Surrogate-model predictions

indium (101) on BaAg5 (0001) by estimated r²SCAN+rVV10 → ideal work of separation 1.64 J/m²
CuPd (110)/A-type sesquioxide-structured lanthanum oxide (0001) stack by estimated r²SCAN+rVV10 (remark: this method failed a lab check: a work of adhesion's change between two substrates) → ideal work of separation 1.1 J/m²
copper cadmium tin sulfide (001) on palladium disulfide (001) by estimated r²SCAN+rVV10 → ideal work of separation 0.46 J/m²
dinickel silicide (001) on YAg (110) by estimated r²SCAN+rVV10 → ideal work of separation 3.91 J/m²
yttrium tetraboride (001) on YNi2 (100) by estimated r²SCAN+rVV10 → ideal work of separation 4.71 J/m²
nickel monoaluminide (110) on dicobalt silicide (101) by estimated r²SCAN+rVV10 → ideal work of separation 4.22 J/m²
Zr3Al3C5 (0001) on NbIr (100) by estimated r²SCAN+rVV10 → ideal work of separation 4.26 J/m²
Nb4AlC3 (0001) on Y5Si3 (0001) by estimated r²SCAN+rVV10 → ideal work of separation 3.32 J/m²